Surrogate-model predictions.

ML-r2SCAN+rVV10 gives C₄H₂₀N₄O₆Se₂Mg in P2₁/c, #14 an electron effective mass m* of 3.1 mₑ.
ML-r²SCAN predicts that K3LaY2O6 in C2/m has an electron effective mass m* of 0.80 mₑ.
ML-r2SCAN+rVV10 predicts that Cu₂Rb₂Te₄Ti in P4₂/mcm, #132 has an electron effective mass m* of 0.97 mₑ.
ML-r²SCAN gives BiO₃Yb in P-6m2, #187 an electron effective mass m* of 31 mₑ.
ML-r2SCAN+rVV10 predicts that B₂CaS₄ in Cc, #9 has an electron effective mass m* of 1.31 mₑ.
ML-r2SCAN+U gives BaMnO₆Se in P312, #149 an electron effective mass m* of 3.0 mₑ.
ML-r2SCAN+rVV10 gives CeI₄Tl in C2/m, #12 an electron effective mass m* of 20.6 mₑ.
ML-HSE06 + spin-orbit coupling predicts that Ga₂La₂O₅ in Pbam, #55 has an electron effective mass m* of 0.76 mₑ.
ML-r²SCAN predicts that AgAsFKO₃ in P2₁/c, #14 has an electron effective mass m* of 0.49 mₑ.
ML-r²SCAN predicts that BaMnO₆Po in P312, #149 has an electron effective mass m* of 1.20 mₑ.
ML-r²SCAN gives Al₄Ba₃O₉ in P-1, #2 an electron effective mass m* of 0.45 mₑ.
ML-r2SCAN+rVV10 gives C₁₄H₁₀CdN₁₂O₂ in P2₁/c, #14 an electron effective mass m* of 8.9 mₑ.
ML-r2SCAN+rVV10 gives ClF₃Mo₂O₂₄Tl₄W₆ in P2₁/c, #14 an electron effective mass m* of 6.1 mₑ.
ML-r2SCAN, without spin-orbit coupling, over all directions predicts that O₆PbSr₂Ti in Fm-3m, #225 has an electron effective mass m* of 0.53 mₑ.
ML-r²SCAN gives C₂O₆RbSc in R-3, #148 an electron effective mass m* of 1.57 mₑ.
ML-r²SCAN predicts that BaS₉ in C2, #5 has an electron effective mass m* of 1.35 mₑ.
ML-r2SCAN+rVV10 gives C₁₇H₁₄O₂ in Cc, #9 an electron effective mass m* of 6.9 mₑ.
ML-r2SCAN+rVV10 gives C₁₂H₁₂BrP in C2/m, #12 an electron effective mass m* of 3.9 mₑ.
ML-r2SCAN+rVV10 gives Ba₂K₂Te₃ in R-3m, #166 an electron effective mass m* of 0.53 mₑ.
ML-r2SCAN+rVV10 gives LaLiSr₂Te₄ in P2/m, #10 an electron effective mass m* of 0.44 mₑ.
ML-r2SCAN+U gives Cl₃LiMn in C2/m, #12 an electron effective mass m* of 6.1 mₑ.
ML-r2SCAN+rVV10 gives Cs₄Ga₂Se₅ in P-1, #2 an electron effective mass m* of 0.50 mₑ.
ML-r2SCAN+rVV10 predicts that AgAl5Se8 in C2 has an electron effective mass m* of 0.260 mₑ.
ML-r2SCAN+U+rVV10 predicts that I₁₁Mn₂Rb₇ in P1, #1 has an electron effective mass m* of 1.78 mₑ.